Formula  Symmetry  Functional  Refractive index nc at 589 nm
MgBiRhO4  Cmcm  ML-r2SCAN shifted to the HSE06 gap  2.7
CaBiInB2O7  Cmm2, #35  ML-r2SCAN shifted to the HSE06 gap  2.0
Ba5SiAs2  P-6m2, #187  ML-r2SCAN+rVV10 shifted to the HSE06 gap  3.5
Ca3Mg2Fe2O5Se2  I4/mmm  ML-r2SCAN shifted to the HSE06 gap  2.1
KBaUS4  I4mm  ML-r2SCAN+U shifted to the HSE06 gap  2.5
CuBeGaSeS2  C2/c, #15  ML-r2SCAN+rVV10 shifted to the HSE06 gap  2.7
Sn2SiS4  Pnma  ML-r2SCAN shifted to the HSE06 gap  3.1
TlTcH2Cl8  C2/m, #12  ML-r2SCAN+rVV10 shifted to the HSE06 gap  2.0
MgYNa2O6  Pmn21, #31  ML-r2SCAN+U shifted to the HSE06 gap  1.7
Rb4K3NaCl8  R-3m  ML-r2SCAN+rVV10 shifted to the HSE06 gap  1.6
TlInTe2  I4/mcm, #140  ML-r2SCAN+rVV10 shifted to the HSE06 gap  4.4
AgYCr2O8  P-3m1, #164  ML-r2SCAN shifted to the HSE06 gap  2.2
KBaAs  P63/mmc  ML-r2SCAN shifted to the HSE06 gap+SOC  3.3
Sr2NbO3N  Cmcm, #63  ML-r2SCAN shifted to the HSE06 gap  2.6
Pb5Br2F8  R3m, #160  ML-r2SCAN+rVV10 shifted to the HSE06 gap  2.0
W2MoO2Se4  P-4, #81  ML-r2SCAN shifted to the HSE06 gap+SOC  3.3
ThTiO4  I41/a  ML-r2SCAN shifted to the HSE06 gap  2.1
K3HfNbAs2O10  P4mm, #99  ML-r2SCAN+U shifted to the HSE06 gap  1.9
MgPt(AlO3)2  R-3, #148  ML-r2SCAN shifted to the HSE06 gap  2.0
MgZn2CoCl8  C2  ML-r2SCAN+U+rVV10 shifted to the HSE06 gap  1.8
Ca2Mg4In6O15  Pm, #6  ML-r2SCAN shifted to the HSE06 gap  2.0
FrBa2Cr2F11  Pc, #7  ML-r2SCAN+U shifted to the HSE06 gap  1.5
Sc2As2Se6  R-3, #148  ML-r2SCAN+rVV10 shifted to the HSE06 gap  3.6
Ba2NbO3N  Immm, #71  ML-r2SCAN shifted to the HSE06 gap  2.5